Estimates, from a fitted model

Columns: ML-estimated electrical resistivity [μΩ-cm]; ML-estimated heat of formation [eV per atom]; ML-estimated Hill shear modulus [GPa]; ML-estimated bulk modulus B [GPa]; ML-estimated Young modulus [GPa]
Zr₂GeC is 37.7 -0.96 94 167 233
Ni3As [P6322] is 57 -0.31 53 175 146
cerium magnesium germanide Ce₃MgGe₃ is 209 -0.81 37.6 66 93
Cu3Pt2 is 6.2 -0.11 66 189 180
Lu₅Ga₃ intermetallic is 128 -0.60 37.1 70 95
lutetium palladium germanide LuPd₂Ge [Fm3̄m] is 85 -0.92 33.0 134 90
In0.05Pb0.95 is 47.5 -0.01 9.8 40.8 27.0
lanthanum iron oxide LaFeO is 234 -1.91 41.9 100 111
Al₀.₉₄Pb₀.₀₆ intermetallic is 10.6 -0.01 31.0 74 85
Ba₇Bi₃ intermetallic is 236 -0.87 13.8 23.9 34.4
Ag2Sb [P4/nmm] is 26.4 0.01 20.8 72 59
cobalt copper telluride Co₂CuTe₄ is 141 -0.24 29.0 78 76
vanadium nickel selenide V₂NiSe₅ is 429 -0.68 25.4 57 65
titanium germanide TiGe is 98 -0.68 77 135 196
TbHo₂ intermetallic is 113 -0.08 24.7 40.7 61
Ti₃Rh intermetallic is 108 -0.50 20.1 146 56
lanthanum germanide LaGe₃ is 45.8 -0.58 37.8 67 97
hafnium phosphide HfP is 52 -1.44 82 157 208
GdRh3Si [Pm-3m] is 122 -0.90 69 165 178
Mo₀.₉Ru₀.₁ intermetallic is 28.7 0.01 116 273 314
LaAlO is 67 -2.20 44.4 90 113
Zr₂ScBi intermetallic is 68 -0.54 34.8 81 93
europium yttrium sulfide EuYS is 137 -1.77 32.8 52 80
PdFe6Ge6 is 145 -0.16 65 148 174